ML estimates for materials that may not exist (not simulated directly):

ML-r2SCAN+rVV10 run on PtTe2 contact to ML WSSe (Se side down) finished: ideal work of separation (unrelaxed) = 0.28 J/m^2
ML-r2SCAN+rVV10 run on TiBa3Sr3S8 [R-3m], for T = 300 K finished: κ_lat without phonon-isotope scattering = 2.58 W/m-K
ML-DFT-r2SCAN run on Zn9Co2Ca [P21/m] finished: formation energy per atom = -0.11 eV per atom
ML-DFT-r2SCAN run on amorphous As51Sr49 oxide (remark: a learned potential made the glass) finished: predicted Eg including tail states = 3.52 eV
ML-DFT-r2SCAN run on amorphous Ge5Se69Te26 (remark: a learned potential made the glass) finished: static relative permittivity = 15.4
ML-DFT-r2SCAN run on AlLu3S6 [Ia-3] finished: conduction-band effective mass = 0.36 m₀
ML-r2SCAN with HSE06 band edges run on TmScS3 [Pnma], Sc on Tm's site (remark: further charges may be stable; 4f levels left out) finished: (0/-) acceptor level above the valence band = 2.62 eV
ML-HSE06+SOC run on Cd0.9375Mg0.0625S0.1875Se0.6875Te0.125/GaSb0.6875As0.3125 heterostructure grown on In0.125Al0.875Sb(001) (remark: this method failed a lab check) finished: valence band offset ΔEv (positive if lower in GaAs0.3125Sb0.6875) = -1.26 eV
ML-DFT-r2SCAN run on TmLiSe2(10-14) surface [R-3m], from the bulk band edges (remark: 4f levels left out) finished: ionisation energy = 5.31 eV
ML-r2SCAN+rVV10 run on film of cubic LaS(100) on hexagonal WN(0001), fit 3 (remark: this method failed a lab check) finished: separation work = 3.16 J/m^2
ML-DFT-r2SCAN run on MoCrAlMgDy7S9 [Imma] finished: formation energy per atom = -1.86 eV per atom
ML-r2SCAN with HSE06 band edges run on Ge(111) covered by Mo2B (remark: this method failed a lab check) finished: φBn = 0.58 eV